Estimated by a model fitted to DFT

GaGeTe(0001) (R3̄m) on BaZrN₂(001) (P4/nmm) | estimated r2SCAN+rVV10 | work of separation 0.44 J/m²
CoPt(101) (P4/mmm) on ThTe(111) (Pm3̄m) | estimated r2SCAN+rVV10 | work of separation 3.47 J/m²
NiAl(110) (Pm3̄m) on FeNi₃(110) (Pm3̄m) | estimated r2SCAN+rVV10 | work of separation 3.61 J/m²
P4/nmm PaAs2(001) on Fm-3m TiN(100) | estimated r2SCAN+rVV10 | work of separation 0.91 J/m²
Ti₂O₃(011̄2) (R3̄c) on ZnSe(110) (F4̄3m) | estimated r2SCAN+rVV10 (remark: this method failed a lab check: work of separation) | work of separation 0.57 J/m²
Pd(110) (Fm3̄m) on Sr(101̄1) (P6₃/mmc) | estimated r2SCAN+rVV10 | work of separation 3.17 J/m²
YPd₃(110) (Pm3̄m) on V₃Ge(110) (Pm3̄n) | estimated r2SCAN+rVV10 | work of separation 4.37 J/m²
PdTe₂(0001) (P3̄m1) on BeS(111)B (F4̄3m) | estimated r2SCAN+rVV10 (remark: this method failed a lab check: work of separation) | work of separation 0.44 J/m²
Sb₂Te(0001) (P3̄m1) on TiAl(001) (P4/mmm) | estimated r2SCAN+rVV10 | work of separation 2.8 J/m²
Ti₃InN(111) (Pm3̄m) on Nb₂C(201) (Pnma) | estimated r2SCAN+rVV10 | work of separation 4.22 J/m²
Cd(0001) (P6₃/mmc) on Cr₃C(010) (Pnma) | estimated r2SCAN+rVV10 | work of separation 2.82 J/m²
LaPt₂(111) (Fd3̄m) on GeO₂(101̄0) (P3₁21) | estimated r2SCAN+rVV10 (remark: this method failed a lab check: work of separation) | work of separation 3.98 J/m²
Pm-3m LaZn(110) on P-31m Ta2N(10-10) | estimated r2SCAN+rVV10 | work of separation 3.12 J/m²
Pm-3m TiRu(111) on P63/mmc Al5C3N(0001) | estimated r2SCAN+rVV10 (remark: this method failed a lab check: work of separation) | work of separation 2.39 J/m²
TaTe₂(201̄) (C2/m) on K₂Te(111) (Fm3̄m) | estimated r2SCAN+rVV10 (remark: this method failed a lab check: work of separation) | work of separation 0.32 J/m²
I41/a CaWO4(101) on Pna21 ZnSiN2(100) | estimated r2SCAN+rVV10 | work of separation 1.36 J/m²
P3121 Te(10-10) on I-42m Cu2CdSnTe4(101) | estimated r2SCAN+rVV10 | work of separation 0.38 J/m²
ZrO₂(001) (P4₂/nmc) on SiO₂(001) (I4̄2d) | estimated r2SCAN+rVV10 | work of separation 2.89 J/m²
Ta₃Al₂C(100) (P4₁32) on NiSi(001) (Pnma) | estimated r2SCAN+rVV10 | work of separation 3.85 J/m²
Ce(111)–IrSi(011) interface | estimated r2SCAN+rVV10 (remark: this method has passed no lab check, and failed one on pairs that react) | work of separation 3.7 J/m²
Fm-3m Al(100) on Pm-3m TbZn(100) | estimated r2SCAN+rVV10 | work of separation 2.51 J/m²
MnAs(101̄0) (P6₃/mmc) on DyH₂(111) (Fm3̄m) | estimated r2SCAN+rVV10 | work of separation 1.53 J/m²
P63/mmc Os(10-10) on Pm-3m SmRh(100) | estimated r2SCAN+rVV10 | work of separation 4.65 J/m²
R-3m RbSmSe2(10-14) on R-3 CaPtF6(01-12) | estimated r2SCAN+rVV10 | work of separation 0.79 J/m²